Approximate values from a learned model for known or invented materials (not calculations):

Sn1 Y1 Zr2 (space group Cmcm), (041) slab / ML-r2SCAN+rVV10 / work function Φ: 3.62 eV
Ti3P (space group I-4), (130) surface / ML-r2SCAN / work function Φ: 3.63 eV
Li2Ba2Nb3Mo10 (space group I4/mmm), (100) surface / ML-r2SCAN / work function Φ: 2.94 eV
Nd5 Te2 Tl2 (space group Cmce), (001) slab / ML-r2SCAN / work function Φ: 2.85 eV
TiNb3Mn4 (space group P4/mmm), (110) surface / ML-r2SCAN / work function Φ: 4.51 eV
In1 Mg2 Si1 (space group P2₁/m), (001) slab / ML-r2SCAN / work function Φ: 3.81 eV
Co1 Sb2 Ti8 (space group C2/m), (11-2) slab / ML-r2SCAN+rVV10 / work function Φ: 4.04 eV
C1 Nb2 Pd1 (space group R-3m), (10-14) slab / ML-r2SCAN / work function Φ: 4.00 eV